Calculated results with some random noise added

C on the N site in alpha-GaN was studied in approximate HSE06, where its transition level above valence band (0/-1) equals 0.64 eV.

S on O's site next to a vacancy of Hf in m-HfO2 was studied in approximate HSE06 (remark: S_O–v_Hf(0) can rearrange into a lower defect; S_O–v_Hf can rearrange into a lower defect), where its transition level for 0/-2 relative to the VBM equals 3.24 eV.

Within approximate HSE06, the Zr_Al-V_N complex in wurtzite AlN is found to have a charge-conserving binding energy for Zr_Al(0) + v_N(0) → Zr_Al–v_N(0) of 2.57 eV.

An extra, interstitial F atom beside Mg at a Si site in α-quartz SiO2 was studied in approximate HSE06 (remark: Mg_Si–F_i(+1) can rearrange into a lower defect; the host may rearrange around Mg_Si–F_i(+1); Mg_Si–F_i(0) can rearrange into a lower defect; Mg_Si–F_i can rearrange into a lower defect), where its transition level above valence band (+1/0) equals 0.89 eV.

Within approximate HSE06, the first-neighbour pair formed by Zn at a site normally held by Al and one Zn atom in place of a host Al atom in alpha-Al2O3 is found to have a complex binding energy, Zn_Al(-1) + Zn_Al(-1) → Zn_Al–Zn_Al(-2) of -0.6 eV.

Within approximate HSE06, C on the Si site next to C at a Si site in β-Si3N4 is found to have a 0/-2 charge-state transition energy above the VBM of 3.22 eV.

Zn_int(0) in ZrO2 (monoclinic) was studied in approximate r2SCAN, where its migration barrier (at least along [0 1 0]) equals 3.01 eV.

A vacant Ga site next to one Zn atom in place of a host Ga atom in cubic GaAs was studied in approximate HSE06 (remark: Zn_Ga–v_Ga(0) can rearrange into a lower defect; the host may rearrange around Zn_Ga–v_Ga(0); the host may rearrange around Zn_Ga–v_Ga(-1); Zn_Ga–v_Ga can rearrange into a lower defect), where its distance of the 0/-1 level below the conduction band equals 0.89 eV.

Within approximate r2SCAN, the Sb interstitial, q = +5 in anatase TiO2 (remark: In r2SCAN a form with the displaced host atom further from the guest, or the host further rearranged, lies up to 0.4 eV below the lowest compact form) is found to have a long-range migration barrier (in all three dimensions) of 2.12 eV.

The nearest-neighbour configuration of F occupying one O site and the H interstitial in rhombohedral LaAlO3 was studied in approximate HSE06, where its pair binding energy for a Fermi level at the valence band's top equals -0.43 eV.

The O monovacancy and a single N atom replacing O on neighbouring sites in HfZrO4 (space group Pc) (an ordered alloy) was studied in approximate HSE06 (remark: a level of N_O–v_O may be missing), where its energy of the 0/-1 transition above the valence band top equals 3.69 eV.

Within approximate HSE06, an empty Si lattice site paired with a single Sn atom replacing Ge at nearest-neighbour distance in zinc-blende SiGe (an ordered alloy) is found to have a E_C − ε(0/-1) of 1.28 eV.

Within approximate HSE06, a F atom occupying an O site next to a H atom at an interstitial site in tetragonal SrTiO3 (space group I4/mcm) (remark: sensitive to the host's soft mode; the perfect host can distort, which the reference lacks) is found to have a E_B (neutral) of -0.11 eV.

Within approximate HSE06, S at a site normally held by O next to a single Li interstitial in β-Ga2O3 (remark: S_O–Li_i(+5) may not be converged; S_O(+4) may not be converged; the host may rearrange around S_O(+4)) is found to have a reaction energy gain for S_O(+4) + Li_i(+1) → S_O–Li_i(+5) of -0.67 eV.

A vacant Mg site paired with the Mg vacancy in rock-salt MgO was studied in approximate HSE06 (remark: v_Mg–v_Mg(-4) may not be converged), where its pair binding energy for a Fermi level at the conduction band's bottom equals -1.62 eV.

Within approximate HSE06, one N atom in place of a host O atom next to one Hf atom in place of a host In atom in bixbyite In2O3 is found to have a charge-conserving binding energy for Hf_In(+1) + N_O(0) → Hf_In–N_O(+1) of -0.12 eV.